Learned estimates of DFT results for materials that may not exist:

When FeMg6O8Sn [Pmmm, No. 47] is calculated with ML-r2SCAN+U, the separation between the lowest conduction band and the next one of the same spin is 0.6 eV. We ran ML-r2SCAN+rVV10 on C12H8N2FeO4S8 [P-1, No. 2] and found that its separation between the lowest conduction band and the next one of the same spin is 0.1 eV. We ran ML-r2SCAN+U on CuNi9O10 [P-1, No. 2] and found that its separation between the lowest conduction band and the next one of the same spin is 1.8 eV. We ran ML-r2SCAN+U on Ca3MnMo2O9 [Pmmn] and found that its separation between the lowest conduction band and the next one of the same spin is 0.0 eV.